Properties predicted by machine learning for possibly hypothetical materials (not simulated directly)

When Ge vacancy in Sc2Ge2O7 [Fd-3m] is calculated with ML-r²SCAN with HSE06 band edges (remark: further charges may be stable), the (0/1+) thermodynamic transition level above the valence band edge is 1.64 eV.